A fitted model's guesses for known or invented materials (not simulated directly):

Na5B6Ti2N4 [P-3, trigonal], (0001) surface / ML-r2SCAN+rVV10 / work function φ: 3.34 eV
Lu2TaBi3O8 [Cm], (010) surface / ML-DFT-r2SCAN / work function φ: 3.33 eV
KCuCO3 [Ibca, orthorhombic], 300 K / ML-DFT-r2SCAN / isotopically pure lattice thermal conductivity: 1.49 W/m·K
Fe3Ga5O12 [Ia-3d], O vacancy, in the growth that favours it most / ML-r2SCAN with HSE06 band edges (remark: further charges may be stable) / energy of defect formation with the Fermi level at the gap centre: 0.67 eV
amorphous SiO2/HfO2 interface modified by an oxide layer of 75 at.% Sc and 25 at.% Ce on a cation basis / ML-DFT-r2SCAN (remark: a learned potential made the glass; this method failed a lab check; the HfO2 is largely crystalline) / Vth shift: -0.304 V
Cu2Ni2GeRh2Au [I4/mmm] / ML-DFT-HSE06 / estimated bandgap energy: 0.00 eV
BaCa2CuZn2Si3 [Cmcm] / ML-DFT (LDA) / shear modulus G: 39.2 GPa
amorphous S53Mg47 oxide / ML-DFT-r2SCAN (remark: a learned potential made the glass) / formation energy: -2.52 eV/atom
K2S(110)/KPrS2(0001) stack, coincidence cell 2 / ML-r2SCAN+rVV10 with HSE06 band edges (remark: 4f levels left out) / Ev(K2S) - Ev(KPrS2): 0.37 eV
Si4H8AgFN8 [P-1] / ML-DFT-HSE06 / estimated bandgap energy: 4.66 eV
Mg2SnSe4 [I-4, tetragonal], Mg vacancy defect, defect formation energy minimized over growth conditions / ML-r2SCAN+rVV10 with HSE06 band edges (remark: further charges may be stable) / energy of defect formation with the Fermi level at the gap centre: 1.71 eV
Ga3Be/a-ZrO2, with 7 O/nm² at the interface / ML-DFT-r2SCAN (remark: a learned potential made the glass) / work of separation W_sep without relaxation: 3.71 J m⁻²